Surrogate-model predictions

When trigonal HfTe2(0001) covered by cubic Pd3Sn(100) is calculated with estimated r2SCAN+rVV10, the work of separation is 1.45 J/m².
We ran estimated r2SCAN+rVV10 on P63/mmc Ti3SiC2(0001) on Fm-3m Ag(111) and found that its work of separation is 3.36 J/m².
We ran estimated r2SCAN+rVV10 on cubic AlP(111)B covered by orthorhombic ZrPtGe(001) (remark: this method failed a lab check: work of separation) and found that its work of separation is 2.48 J/m².
When R-3m SrSn2As2(0001) on C2/c SrGa4O7(110) is calculated with estimated r2SCAN+rVV10 (remark: this method failed a lab check: work of separation), the work of separation is 0.63 J/m².
We ran estimated r2SCAN+rVV10 on R3m RbIO3(11-20) on I4/mmm Pr2O2Te(103) and found that its work of separation is 0.78 J/m².
We ran estimated r2SCAN+rVV10 on cubic BP(110) covered by orthorhombic Ag2SiO3(010) and found that its work of separation is 1.75 J/m².
We ran estimated r2SCAN+rVV10 on Pa-3 PdAs2(111) on P6/mmm ZrB2(0001) and found that its work of separation is 3.87 J/m².
We ran estimated r2SCAN+rVV10 on α-Ta(100) covered by cubic Laves phase YPt2(110) and found that its work of separation is 4.39 J/m².
When Ce(001) on HfSi2(111) (C49 structure) is calculated with estimated r2SCAN+rVV10 (remark: this method has passed no lab check, and failed one on pairs that react), the work of separation is 3.02 J/m².
We ran estimated r2SCAN+rVV10 on hexagonal WSe2(0001) covered by cubic Fe(110) (remark: this method failed a lab check: work of separation) and found that its work of separation is 1.05 J/m².
When tetragonal NbAs(103) covered by antifluorite Ir2P(110) is calculated with estimated r2SCAN+rVV10, the work of separation is 2.62 J/m².
We ran estimated r2SCAN+rVV10 on F-43m BAs(110) on F-43m CdS(110) and found that its work of separation is 0.75 J/m².